Rough figures, taken from calculations and perturbed at random.

What does approximate r²SCAN give for the metastable double donor level (2+/+) above E$_{v}$ of substitutional N on the O site adjacent to substitutional Ca on the Al site in alpha-aluminum(III) oxide (R$\bar{3}$c, #167) (remark: the host may rearrange around Ca_Al–N_O(+2))? about 1.8 eV.
Approximate HSE06 metastable acceptor level (0/−) above E$_{v}$ for N on C's site next to Si on C's site in 4H-SiC (P63mc): about 3.09 eV.
Modelling substitutional Y on the La site adjacent to substitutional N on the O site in A-lanthanum sesquioxide with approximate r²SCAN, one finds that the metastable donor level (+/0) above E$_{v}$ is about 1.2 eV.
Evaluating the metastable transition level (5+/4+) above E$_{v}$ for Ca on Y's site next to N on O's site in cubic Y2O3 (Ia-3) (remark: the host may rearrange around Ca_Y–N_O(+5); Ca_Y–N_O(+5) may not be converged) with approximate r²SCAN gives about -1.03 eV.
The approximate HSE06 result for the metastable triple donor level (3+/2+) above E$_{v}$ of substitutional Mg on the Zr site adjacent to substitutional C on the O site in baddeleyite (zirconium(IV) oxide) is about 1.63 eV.
Approximate r²SCAN puts the metastable donor level (+/0) above E$_{v}$ for Hf on La's site next to interstitial O in hexagonal La2O3 (P-3m1) at about 1.01 eV.
The entry for a phosphorus–gallium divacancy in 3C-gallium monophosphide records the approximate HSE06 metastable double acceptor level (−/2−) above E$_{v}$ as about 1.15 eV.
This section concerns substitutional W on the Hf site adjacent to substitutional C on the O site in monoclinic hafnium(IV) oxide (remark: the host may rearrange around C_O–W_Hf(+7); C_O–W_Hf(+7) may not be converged; C_O–W_Hf can rearrange into a lower defect), whose metastable transition level (7+/6+) above E$_{v}$ in approximate HSE06 is 2.04 eV.
If approximate r²SCAN is used for substitutional Ta on the Zr site adjacent to substitutional C on the O site in monoclinic zirconium(IV) oxide (P2$_{1}$/c, #14) (remark: the host may rearrange around C_O–Ta_Zr(+7); C_O–Ta_Zr(+7) may not be converged), the resulting metastable transition level (7+/6+) above E$_{v}$ is 1.9 eV.
The predicted metastable donor level (+/0) above E$_{v}$ for substitutional Ga on the Cd site adjacent to substitutional Cl on the Te site in sphalerite-type cadmium(II) telluride, using approximate HSE06, is 1.24 eV.
Evaluating the metastable donor level (+/0) above E$_{v}$ for a Si vacancy defect in zircon-type hafnium(IV) silicate (remark: v_Si(0) can rearrange into a lower defect; v_Si can rearrange into a lower defect) with approximate HSE06 gives 0.2 eV.
The approximate r²SCAN number for the metastable donor level (+/0) above E$_{v}$ of substitutional Si on the Ga site adjacent to substitutional N on the As site in zinc-blende gallium monoarsenide is about 1.39 eV.
As for P on Si's site next to P on Si's site in beta-Si3N4 (P63/m), the metastable donor level (+/0) above E$_{v}$ with approximate HSE06 comes out at 2.17 eV.
At the approximate r²SCAN level, the metastable transition level (3−/4−) above E$_{v}$ for a zirconium–oxygen divacancy in zircon-type ZrSiO$_{4}$ (remark: v_O–v_Zr(-4) may not be converged) is about 3.86 eV.
